According to ML-r2SCAN, cubic Cu$_{4}$Zr$_{3}$Ba$_{2}$ (space group Pm$\bar{3}$m) has a SOC-corrected cohesive energy of 4.0 eV atom⁻¹.

According to ML-r2SCAN, tetragonal NiGa$_{5}$Zn$_{4}$ (space group P4/nmm) has a SOC-corrected cohesive energy of 2.4 eV atom⁻¹.

At the ML-r2SCAN level, La3Pd3Ag (space group Cmcm) shows a SOC-corrected cohesive energy of 4.5 eV atom⁻¹.

According to ML-r2SCAN, HfSnMoO6 (space group No. 102) has a SOC-corrected cohesive energy of 6.0 eV atom⁻¹.

According to ML-r²SCAN+rVV10, tetragonal AuRh$_{3}$Ba$_{2}$Sb$_{4}$ (space group P$\bar{4}$m2) has a SOC-corrected cohesive energy of 4.3 eV atom⁻¹.

At the ML-r2SCAN level, orthorhombic Pd$_{10}$AgSr (space group Pmc2$_{1}$) shows a SOC-corrected cohesive energy of 4.0 eV atom⁻¹.

At the ML-r²SCAN+rVV10 level, cubic GaSnAg (space group F$\bar{4}$3m) shows a SOC-corrected cohesive energy of 3.0 eV atom⁻¹.

According to ML-r²SCAN+rVV10, triclinic C$_{13}$H$_{13}$O$_{5}$SiIr (space group P$\bar{1}$) has a SOC-corrected cohesive energy of 5.1 eV atom⁻¹.

At the ML-r2SCAN level, monoclinic Ti$_{2}$HfScN$_{4}$ (space group P2/m) shows a SOC-corrected cohesive energy of 6.8 eV atom⁻¹.

According to ML-r2SCAN, hexagonal Ca$_{2}$Y$_{11}$Zn$_{12}$GaSiRh (space group P$\bar{6}$m2) has a SOC-corrected cohesive energy of 3.3 eV atom⁻¹.

According to ML-r2SCAN, tetragonal Au$_{2}$MgY$_{3}$ (space group P4/mmm) has a SOC-corrected cohesive energy of 4.2 eV atom⁻¹.

According to ML-r2SCAN, tetragonal Zr$_{12}$FeV$_{3}$ (space group P4/mmm) has a SOC-corrected cohesive energy of 5.4 eV atom⁻¹.

According to ML-r2SCAN, tetragonal RuYLa$_{2}$Ca (space group P4/mmm) has a SOC-corrected cohesive energy of 4.2 eV atom⁻¹.

At the ML-r2SCAN level, HfTiFeRh (space group P4mm) shows a SOC-corrected cohesive energy of 5.7 eV atom⁻¹.

At the ML-r2SCAN level, orthorhombic AlMoW (space group Cmcm) shows a SOC-corrected cohesive energy of 5.7 eV atom⁻¹.

According to ML-r2SCAN, CsBaSmF6 (space group No. 74) has a SOC-corrected cohesive energy of 5.3 eV atom⁻¹.